A fitted model's guesses for materials that may not exist (not simulated directly).

orthorhombic Ni<sub>3</sub>RhY<sub>2</sub> in Cmce
functional: ML-r²SCAN
C13: 104 GPa

tetragonal Ag<sub>2</sub>La<sub>4</sub>Sr in P4<sub>2</sub>/mnm
functional: ML-r²SCAN
C13: 23 GPa

orthorhombic TaWZr in Imma
functional: ML-r²SCAN
C13: 156 GPa

rhombohedral MoRh<sub>10</sub>V<sub>8</sub>W in R-3m
functional: ML-r²SCAN
C13: 169 GPa

monoclinic CCo<sub>2</sub>GeSnY<sub>2</sub> in Cm
functional: ML-r²SCAN
C13: 67 GPa

Ge2InZn in Pmm2
functional: ML-r²SCAN
C13: 38 GPa

Zr6MnCl14 in Cmce
functional: ML-r²SCAN
C13: 13 GPa

rhombohedral Au<sub>4</sub>BiSc<sub>3</sub> in R-3m
functional: ML-r²SCAN
C13: 78 GPa